Approximate values from a learned model for materials that may not exist (not calculations).

With ML-r²SCAN, we obtain for Mg₂SeO in C222₁, #20 a static dielectric constant of 8.8. With ML-r²SCAN, we obtain for BeSn2O3 in Cmcm a static dielectric constant of 14.7. Calculations on Ca2MoO4 in C2/c with ML-r2SCANh yield a static dielectric constant of 15.0. With ML-r2SCAN and r2SCAN+rVV10, we obtain for Zn₃Ca₃Ba₆P₈ in R-3m, #166 a static dielectric constant of 19.2. Calculations on Sr₂B₂O₅ (distrontium diborate) in P1, #1 with ML-r²SCAN yield a static dielectric constant of 7.3. Calculations on Sr2MnSnO6 in P21/c with ML-r2SCAN+U and HSE06 yield a static dielectric constant of 21.4. With ML-r²SCAN, we obtain for TiNb4AgBiO14 in P-3 a static dielectric constant of 54.6. Calculations on Sn₂Zn₂As₃P in C2, #5 with ML-r2SCAN and r2SCAN+rVV10 yield a static dielectric constant of 14.9.